Estimated by a model fitted to DFT

1. 4H-carborundum (P63mc, No. 186), vacancy-assisted diffusion of substitutional Cl on C sites, q=+2: estimated r2SCAN migration barrier 4.29 eV